Sn in Al at 900 K was studied in ML-r²SCAN, where its grain boundary segregation free energy equals -0.64 eV.
Within ML-r2SCAN+rVV10, amorphous 72.6SnO2·27.4Al2O3 (remark: a learned potential made the glass) is found to have a density of 5.46 g/cm³.
Pb3GeS4 (space group Pmn21) was studied in ML-r2SCAN+rVV10, where its incompressibility equals 33.9 GPa.
Zr2FePtSb2 (space group Pccm) was studied in ML-r²SCAN, where its incompressibility equals 133 GPa.
Within ML-r²SCAN, Ga–Ti–Y–O–N glass (24.6 at.% Ga, 11.2 at.% Ti, 2.7 at.% Y, 57.8 at.% O and 3.7 at.% N) (remark: a learned potential made the glass) is found to have a ΔEf of -2.50 eV/atom.
Within ML-r2SCAN+rVV10, MgMn2Te3 (space group I4/mmm) is found to have an incompressibility of 53 GPa.
cubic aluminum antimonide (110) covered by tetragonal cadmium tin phosphide (100) was studied in ML-r2SCAN+rVV10 (remark: this method failed a lab check), where its ideal work of separation equals 1.01 J m-2.
W3Ge2O13 (space group P-1) was studied in ML-r2SCAN+U (remark: without LO-TO splitting), where its highest-frequency Γ mode without LO–TO splitting equals 1038 cm-1.